ML-r2SCAN with HSE06 band edges predicts that AuIn2 on β-Ga2O3(100) (remark: this method failed a lab check) has a φBn of 0.42 eV.
ML-r2SCAN with HSE06 band edges gives Y5Sn3 on H-terminated diamond(111) (remark: this method failed a lab check) a φBn of 3.86 eV.
ML-r2SCAN with HSE06 band edges gives MnSi in contact with SiGe (110) (remark: this method failed a lab check) a φBn of 0.64 eV.
ML-r2SCAN with HSE06 band edges predicts that Hf4CuSi4 in contact with SiGe (110) (remark: this method failed a lab check) has a φBn of 0.56 eV.
ML-r2SCAN with HSE06 band edges gives AuSb2 in contact with SiGe (001) (remark: this method failed a lab check) a φBn of 0.74 eV.
ML-r2SCAN with HSE06 band edges predicts that HfOs on GaN(000-1) (remark: this method failed a lab check) has a φBn of 1.13 eV.
ML-r2SCAN with HSE06 band edges predicts that ScNi2Ga in contact with Ge (001) (remark: this method failed a lab check) has a φBn of 0.29 eV.
ML-r2SCAN with HSE06 band edges predicts that LaRu2 in contact with ZnS (001) (remark: this method failed a lab check) has a φBn of 0.77 eV.
ML-r2SCAN with HSE06 band edges predicts that Nb3Ge in contact with CdSe (0001) (remark: this method failed a lab check) has a φBn of -0.38 eV.
ML-r2SCAN with HSE06 band edges predicts that Nb3Ga2 in contact with 3C-SiC (001) (remark: this method failed a lab check) has a φBn of 0.50 eV.
ML-r2SCAN with HSE06 band edges gives ZrBi in contact with GaN (0001) (remark: this method failed a lab check) a φBn of 0.55 eV.
ML-r2SCAN with HSE06 band edges gives Zr3In in contact with ZnTe (001) (remark: this method failed a lab check) a φBn of 1.12 eV.
ML-r2SCAN with HSE06 band edges predicts that ScSb in contact with ZnO (10-10) (remark: this method failed a lab check) has a φBn of -0.28 eV.
ML-r2SCAN with HSE06 band edges gives Ta3B4 in contact with Si (001) (remark: this method failed a lab check) a φBn of 0.49 eV.
ML-r2SCAN with HSE06 band edges gives VSn2 in contact with SiGe (001) (remark: this method failed a lab check) a φBn of 0.78 eV.
ML-r2SCAN with HSE06 band edges predicts that MgAu on diamond(001) (remark: this method failed a lab check) has a φBn of 4.56 eV.
ML-r2SCAN with HSE06 band edges predicts that CuGa2 on GaN(000-1) (remark: this method failed a lab check) has a φBn of 0.68 eV.
ML-r2SCAN with HSE06 band edges predicts that Nb3Pb in contact with AlN (000-1) (remark: this method failed a lab check) has a φBn of 2.23 eV.
ML-r2SCAN with HSE06 band edges gives Nb3Sn in contact with AlGaAs2 (001) (remark: this method failed a lab check) a φBn of 0.87 eV.
ML-r2SCAN with HSE06 band edges gives V3Pd in contact with Si (111), with B segregation (remark: this method failed a lab check) a φBn of 0.45 eV.
ML-r2SCAN with HSE06 band edges gives MgAg on O-terminated diamond(110) (remark: this method failed a lab check) a φBn of 3.46 eV.
ML-r2SCAN with HSE06 band edges gives MgRh in contact with β-Ga2O3 (001) (remark: this method failed a lab check) a φBn of 0.16 eV.
ML-r2SCAN with HSE06 band edges gives V3Si on GaN(000-1) (remark: this method failed a lab check) a φBn of 0.78 eV.
ML-r2SCAN with HSE06 band edges predicts that Ta2AlC in contact with β-Ga2O3 (001) (remark: this method failed a lab check) has a φBn of -0.06 eV.
ML-r2SCAN with HSE06 band edges gives PdGa5 in contact with 6H-SiC (000-1) (remark: this method failed a lab check) a φBn of 2.30 eV.
ML-r2SCAN with HSE06 band edges gives VIr3 in contact with Ga2AsP (001) (remark: this method failed a lab check) a φBn of 0.98 eV.
ML-r2SCAN with HSE06 band edges gives ScSn2 in contact with 4H-SiC (0001) (remark: this method failed a lab check) a φBn of 1.26 eV.
ML-r2SCAN with HSE06 band edges predicts that PdSb2 in contact with 4H-SiC (0001) (remark: this method failed a lab check) has a φBn of 1.44 eV.
ML-r2SCAN with HSE06 band edges predicts that ZrGe on AlGaSb2(001) (remark: this method failed a lab check) has a φBn of 0.45 eV.
ML-r2SCAN with HSE06 band edges predicts that LaPt2 in contact with β-Ga2O3 (-201) (remark: this method failed a lab check) has a φBn of -0.02 eV.
ML-r2SCAN with HSE06 band edges predicts that Au2Ga in contact with ZnO (000-1) (remark: this method failed a lab check) has a φBn of 0.06 eV.
ML-r2SCAN with HSE06 band edges gives CaAg in contact with Ga2AsSb (001) (remark: this method failed a lab check) a φBn of -0.21 eV.